Values estimated by a neural network for materials that may not exist (not first-principles results)

F4PbPd in C2/c, monoclinic | ML-r²SCAN | E_coh (SOC) 3.5 eV per atom
MgN8Ti3Zr4 in R-3m, rhombohedral | ML-r²SCAN | E_coh (SOC) 6.6 eV per atom
HfZrNi2Mg2Al2 in P-4m2 | ML-r²SCAN | E_coh (SOC) 4.3 eV per atom
AlS2Tl in I4/mcm, tetragonal | ML-r²SCAN | E_coh (SOC) 3.7 eV per atom
Al2Hf2Ir3Mn4V in P63/mmc, hexagonal | ML-r²SCAN | E_coh (SOC) 5.3 eV per atom
CsH8LiRb3Tl2 in C2, monoclinic | ML-r²SCAN | E_coh (SOC) 2.0 eV per atom
GeHfP in Pnma, orthorhombic | ML-r²SCAN | E_coh (SOC) 5.2 eV per atom
AlAs3C8Mo12 in P1, triclinic | ML-r²SCAN | E_coh (SOC) 6.0 eV per atom